Estimates from a network trained on simulations for real and hypothetical materials:

| Compound | Space group | Case | Functional | Remark | Result |
|---|---|---|---|---|---|
| cesium potassium thorium bromide CsKThBr6 | #163 | - | ML-r2SCAN+rVV10 | - | estimated energy gap 4.7 eV |
| β-Al0.75In0.25GaO3/β-Al1.25Ga0.75O3 interface, coherently strained to (001)-oriented β-Al0.5In0.25Ga1.25O3 | - | - | an ML model of a dielectric-dependent hybrid+SOC | this method failed a lab check | conduction band offset ΔEc (positive if lower in β-Al0.75In0.25GaO3) 0.6 eV |
| Th2Zr3SnGeN3 | #63 | - | ML-r2SCAN meta-GGA | - | shear elastic modulus 68 GPa |
| chromium vanadium selenide CrVSe2 | #122 | (110) facet | ML-r2SCAN meta-GGA | - | work function φ 4.5 eV |